ML estimates (not simulated directly).

Calculations on C8H6CdCl2Ru4 (Cmcm) with ML-DFT (r2SCAN) yield a r²SCAN energy gap without spin-orbit interaction of 0.99 eV.

With ML-DFT (r2SCAN), we obtain for BaN2F8 (C2/m) a r²SCAN energy gap without spin-orbit interaction of 4.05 eV.

With ML-DFT (r2SCAN), we obtain for ZrP2S7 (Fddd) a r²SCAN energy gap without spin-orbit interaction of 1.82 eV.

With ML-DFT (r2SCAN), we obtain for SrZr₃Ge₂IrO₁₃ (#63) a r²SCAN energy gap without spin-orbit interaction of 0.65 eV.

Calculations on Ca2CrN3 (P-1) with ML-DFT (r2SCAN) yield a r²SCAN energy gap without spin-orbit interaction of 0.99 eV.

Calculations on Tl₃YAc₂S₆ (#12) with ML-DFT (r2SCAN) yield a r²SCAN energy gap without spin-orbit interaction of 2.26 eV.

Calculations on Si₁₅H₁₅AtN₂O₄ (#9) with ML-DFT (r2SCAN) yield a r²SCAN energy gap without spin-orbit interaction of 2.61 eV.

Calculations on C2H3CsS3 (Cm) with ML-DFT (r2SCAN) yield a r²SCAN energy gap without spin-orbit interaction of 2.77 eV.

Calculations on Rb2Ca3Ti5O11 (Cmcm) with ML-DFT (r2SCAN) yield a r²SCAN energy gap without spin-orbit interaction of 0.45 eV.

With ML-DFT (r2SCAN), we obtain for CsSH (P21/m) a r²SCAN energy gap without spin-orbit interaction of 3.71 eV.

Calculations on LiTlCdTe₃ (#8) with ML-DFT (r2SCAN) yield a r²SCAN energy gap without spin-orbit interaction of 0.84 eV.

Calculations on Ca₇ZrN₆ (#72) with ML-DFT (r2SCAN) yield a r²SCAN energy gap without spin-orbit interaction of 1.59 eV.

With ML-DFT (r2SCAN), we obtain for thorianite (ThO₂) a r²SCAN energy gap without spin-orbit interaction of 4.94 eV.

Calculations on Li₂₀H₁₈Br₄O₄ (#2) with ML-DFT (r2SCAN) yield a r²SCAN energy gap without spin-orbit interaction of 4.33 eV.

With ML-DFT (r2SCAN), we obtain for RbNaSiF₆ (#62) a r²SCAN energy gap without spin-orbit interaction of 8.17 eV.

Calculations on Rb2HgMgF6 (Fm-3m) with ML-DFT (r2SCAN) yield a r²SCAN energy gap without spin-orbit interaction of 3.56 eV.

Calculations on TlH₂Cl₃ (#15) with ML-DFT (r2SCAN) yield a r²SCAN energy gap without spin-orbit interaction of 4.83 eV.

Calculations on Ge₄H₄CdN₄O₆ (#14) with ML-DFT (r2SCAN) yield a r²SCAN energy gap without spin-orbit interaction of 3.43 eV.

With ML-DFT (r2SCAN), we obtain for BaSc₂Cd₂Se₇S (#19) a r²SCAN energy gap without spin-orbit interaction of 1.16 eV.

Calculations on BaPd2PbS4 (C2) with ML-DFT (r2SCAN) yield a r²SCAN energy gap without spin-orbit interaction of 0.50 eV.

With ML-DFT (r2SCAN), we obtain for RaMnPoO₆ (#149) a r²SCAN energy gap without spin-orbit interaction of 1.77 eV.

Calculations on Li₅LuW₄O₁₆ (#88) with ML-DFT (r2SCAN) yield a r²SCAN energy gap without spin-orbit interaction of 4.73 eV.

With ML-DFT (r2SCAN), we obtain for LiWCN₂F (#44) a r²SCAN energy gap without spin-orbit interaction of 0.68 eV.

With ML-DFT (r2SCAN), we obtain for CaZnZr₂N₄ (#63) a r²SCAN energy gap without spin-orbit interaction of 0.89 eV.